Predictions of a model fitted to DFT for possibly hypothetical materials (not first-principles results):

With ML-r²SCAN, we obtain for NaZn3Co4O12 in P-1 an energy change from FM to the most stable non-FM ordering of -1 meV per magnetic atom.